Calculated results with some random noise added

Q: What does approximate HSE06 give for Si occupying one Zr site adjacent to C occupying one O site in monoclinic ZrO2 (remark: the host may rearrange around C_O–Si_Zr(+6); C_O–Si_Zr(+6) may not be converged)?
A: The +6/+4 level relative to the VBM is 2.19 eV.

Task: estimate the approximate HSE06 result for Mg substituting for Hf next to a Nb_Hf substitution in monoclinic HfO2.
Answer: (-1/-2) level measured from the valence band maximum 3.95 eV

Q: What does approximate HSE06 give for the C_O-Cl_O pair in α-Al2O3 (remark: C_O–Cl_O(+7) has rearranged away from the named sites; C_O–Cl_O(+7) may not be converged; the host may rearrange around C_O–Cl_O(+7); C_O(+6) may not be converged)?
A: The binding energy (positive if they attract) (C_O(+6) + Cl_O(+1) → C_O–Cl_O(+7)) is -2.14 eV.

Q: What does approximate HSE06 give for substitutional Al on the Si sublattice next to O on the C site in 3C-SiC in F-43m?
A: The binding energy of the +1 complex is 1.84 eV.